These calculated values have been blurred a little, so none is exact

| formula | space group | case | functional | remark | result |
|---|---|---|---|---|---|
| baddeleyite-type hafnium oxide | - | Al_Hf–Si_Hf pair | approximate DFT-HSE06 | the host may rearrange around Al_Hf–Si_Hf(+1) | binding energy (energy released on pairing) for Al_Hf⁰ + Si_Hf⁺¹ -> (Al_Hf–Si_Hf)⁺¹ 0.82 eV |
| c-silicon | - | Ge_Si–S_Si pair | approximate DFT-HSE06 | - | binding energy (energy released on pairing) for n-type limit, EF = Ec 0.18 eV |
| α-Al2O3 | R-3c | Cl on O's site next to a vacancy of Al | approximate DFT-HSE06 | Cl_O–v_Al(+3) can rearrange into a lower defect; Cl_O–v_Al can rearrange into a lower defect; v_Al(+2) can rearrange into a lower defect; the host may rearrange around v_Al(+2); v_Al can rearrange into a lower defect | binding energy (energy released on pairing) for Cl_O⁺¹ + V_Al⁺² -> (Cl_O–V_Al)⁺³ 2.7 eV |
| wurtzite aluminum nitride | P6₃mc, No. 186 | Li_Al–S_N pair | approximate DFT-HSE06 | - | binding energy (energy released on pairing) for Li_Al⁰ + S_N⁺¹ -> (Li_Al–S_N)⁺¹ 1.31 eV |